Estimated by a model fitted to DFT

We ran surrogate HSE on a N interstitial paired with a substitutional Zr impurity at the Al site in corundum (Al2O3) and found that its binding energy of the complex (Zr_Al (q = +1) + N_i (q = +1) → (Zr_Al–N_i) (q = +2), isolated defects minus complex) is -0.01 eV. We ran ML-predicted HSE on a Be interstitial paired with a substitutional N impurity at the C site in 4H-SiC and found that its binding energy of the complex (Fermi energy at mid-gap, isolated defects minus complex) is -0.44 eV. When a substitutional P impurity at the Zn site paired with a substitutional Be impurity at the Zn site in wurtzite ZnO is calculated with ML-predicted HSE, the binding energy of the complex (Be_Zn (q = 0) + P_Zn (q = +1) → (Be_Zn–P_Zn) (q = +1), isolated defects minus complex) is 0.26 eV. When I migration by the interstitial mechanism in SnO (space group P4/nmm) (tetragonal, charge +3) is calculated with ML-predicted r²SCAN, the migration barrier is 1 eV. When a substitutional W impurity at the In site paired with a substitutional Na impurity at the In site in ZnGaInO4 (space group P2/m) (alloy with ordered site occupancy) is calculated with ML-estimated HSE, the binding energy of the complex (Na_In (q = -2) + W_In (q = +3) → (Na_In–W_In) (q = +1), isolated defects minus complex) is 2.33 eV. We ran surrogate HSE on a N interstitial paired with a substitutional Hf impurity at the Ga site in beta-Ga2O3 (space group C2/m) (remark: shallow levels aren't counted) and found that its (+2/+1) thermodynamic transition level above the valence band edge is 1.82 eV. When a substitutional Se impurity at the O site paired with a substitutional Mg impurity at the La site in A-type La2O3 is calculated with ML-estimated HSE (remark: shallow levels aren't counted), the (+1/-1) thermodynamic transition level above the valence band edge is 1.99 eV. We ran estimated r²SCAN on migration of the I_As–Va_As pair in GaAs (space group F-43m) (zinc-blende, 3- charge state) and found that its migration barrier is 3.16 eV. When P migration by the interstitial mechanism in WSe2 (space group P63/mmc) (bulk 2H, charge -1) is calculated with surrogate r²SCAN, the migration barrier is 1.22 eV. When migration of the Cu_Mg–Va_Mg pair in MgO (space group Fm-3m) (rock-salt, 3- charge state) is calculated with estimated r²SCAN, the migration barrier is 1.8 eV. When Si on a lattice site paired with Se on a lattice site in C (space group Fd-3m) is calculated with surrogate HSE, the binding energy of the complex (Se_C (q = 0) + Si_C (q = 0) → (Se_C–Si_C) (q = 0), isolated defects minus complex) is -0.66 eV. We ran ML-estimated HSE on a vanadium interstitial paired with a substitutional Fe impurity at the Ga site in hexagonal GaN and found that its binding energy of the complex (Fe_Ga (q = -1) + vanadium_i (q = +1) → (Fe_Ga–vanadium_i) (q = 0), isolated defects minus complex) is 1.68 eV.